Estimated by a model fitted to DFT

* Tc (10-11) [P63/mmc]/NiSi (111) [Pnma]: estimated r2SCAN+rVV10 separation work 5 J m-2
* TiB2 (10-11) [P6/mmm]/PtSi (011) [Pnma]: estimated r2SCAN+rVV10 separation work 2.7 J m-2
* FeAl3Si2 (110) [Pbcn]/Sr2Si (010) [Pnma]: estimated r2SCAN+rVV10 (remark: this method failed a lab check: work of separation) separation work 1.7 J m-2
* PbS (100) [Fm-3m]/Zn2SnO4 (010) [Imma] [spinel (110)]: estimated r2SCAN+rVV10 separation work 1.1 J m-2
* KSnAs (10-10) [P63mc]/PrOCl (001) [P4/nmm]: estimated r2SCAN+rVV10 separation work 0.3 J m-2
* P4132 Ta3Al2C(110) on Fm-3m Na2Te(110): estimated r2SCAN+rVV10 (remark: this method failed a lab check: work of separation) separation work 1 J m-2
* I41md NbP(001) on Pm-3m YPd3(110): estimated r2SCAN+rVV10 separation work 3.9 J m-2
* CrO2 (100) [P42/mnm]/SrCuAs (10-10) [P63/mmc]: estimated r2SCAN+rVV10 (remark: this method failed a lab check: work of separation) separation work 1.5 J m-2